Predictions of a model fitted to DFT for possibly hypothetical materials.

## Sr2LiNH2 [Pnma, orthorhombic], (101)-oriented surface, from the bulk band edges
ML-DFT-HSE06 results
ionization potential (IP): 3.12 eV

## Fe(CoF4)F [C2/c], (001) surface, from the bulk band edges
ML-r²SCAN+U results
ionization potential (IP): 7.78 eV

## wurtzite-derived WZn3N4, (110)-oriented surface, from the bulk band edges
ML-DFT-HSE06 results
ionization potential (IP): 6.13 eV

## UP4S12 [I41/a, tetragonal], (101)-oriented surface, from the bulk band edges
ML-DFT-HSE06 results
ionization potential (IP): 7.23 eV

## VCuRb2O4 [F-43m, cubic], (110)-oriented surface, from the bulk band edges
ML-DFT-r2SCAN results
ionization potential (IP): 4.34 eV

## Ca2SnF8 [C2/m], (20-1) surface, from the bulk band edges
ML-DFT-HSE06 results
ionization potential (IP): 10.79 eV

## Bi2Mg6SbN [Fm-3m, cubic], (111)-oriented surface, from the bulk band edges
ML-DFT-HSE06 results
ionization potential (IP): 4.94 eV

## La3WO9B [P63, hexagonal], (10-10)-oriented surface, from the bulk band edges
ML-DFT-HSE06 results
ionization potential (IP): 7.73 eV

## GeS2 [Fd-3m, cubic], (100)-oriented surface, from the bulk band edges
ML-DFT-HSE06 results
ionization potential (IP): 6.73 eV

## CaMgSi [Pnma], (101) surface, from the bulk band edges
ML-DFT-r2SCAN results
ionization potential (IP): 2.85 eV

## AgPO3 [Pnma], (201) surface, from the bulk band edges
ML-DFT-r2SCAN results
ionization potential (IP): 6.87 eV

## Pd5Ag3Nd3La2Na2O20 [Pmn21, orthorhombic], (011)-oriented surface, from the bulk band edges
ML-DFT-HSE06 results
remark: 4f levels left out
ionization potential (IP): 5.44 eV

## PtCs2Br3Cl [Amm2, orthorhombic], (010)-oriented surface, from the bulk band edges
ML-r²SCAN+rVV10 results
ionization potential (IP): 4.66 eV

## InCs6Sb3 [P21/m, monoclinic], (001)-oriented surface, from the bulk band edges
ML-r²SCAN+rVV10 results
ionization potential (IP): 1.95 eV

## Zn3Si2CN6 [C2, monoclinic], (30-1)-oriented surface, from the bulk band edges
ML-DFT-r2SCAN results
ionization potential (IP): 6.14 eV

## Ac2SrS4 [I-42d, tetragonal], (102)-oriented surface, from the bulk band edges
ML-DFT-r2SCAN results
ionization potential (IP): 5.10 eV